At the ML-hybrid DFT (HSE06) level, interstitial Sn in Sr2Sn3O8 in C2/m (remark: further charges may be stable) shows a transition level above valence band (0/-1) of 4.1 eV. According to ML-HSE06+SOC, the InAsP (87.5% P)–ZnSeTe (25% Te) heterointerface, (110) orientation, at the in-plane lattice constant of Ge (remark: this method failed a lab check) has a hole barrier from the first layer into the second of 0.3 eV. At the ML-r²SCAN+rVV10 with HSE06 band edges level, Cmc21 BaMgF4(010) on Fd-3m ZnCr2O4(100) shows a valence offset (film less substrate) of -3.2 eV. At the ML model of a dielectric-dependent hybrid+SOC level, PbTiO3/SrGeO3 on CaSnO3(001) (remark: this method failed a lab check) shows an electron barrier from the first layer into the second of -1.2 eV.